According to ML-DFT-r2SCAN, YNb7O19 (space group P-6c2) has a mean linear CTE at 300 K of 6.0 10⁻⁶/K.

At the ML-r²SCAN+rVV10 level, the Mo₂N (100) (anti-anatase structure)–Mg (0001) interface (remark: this method failed a lab check) shows a work of separation (WoS) of 2.21 J/m².

According to ML-r²SCAN+rVV10 with HSE06 band edges, Ta₂AlC (0001)/tetragonal BaTiO₃ (100) (remark: this method failed a lab check) has an electron injection barrier of 0.13 eV.

At the ML-r²SCAN+rVV10 with HSE06 band edges level, Si₂N₂O (110) with a XeF₂ (101) overlayer shows a valence band offset E_v(film) − E_v(substrate) of -0.54 eV.

According to ML-r²SCAN+rVV10, BeGe2P2 (space group P222) has a κ_L (avg., isotopically pure, 300 K, r2SCAN-BTE) of 44 W/(m K).

According to ML-r²SCAN+rVV10, the MoN-ended MoN (112̄0) (δ-MoN structure)–Ta (110) interface (remark: this method failed a lab check) has a work of separation (WoS) of 4.83 J/m².

At the ML-DFT-r2SCAN level, the (310) facet of CuPt₅Se₈ (space group #216) shows a work function φ of 5.25 eV.

At the ML-r²SCAN with HSE06 band edges level, 6H-SiC (0001) with a Co₂Si overlayer (remark: this method failed a lab check) shows an electron injection barrier of 1.18 eV.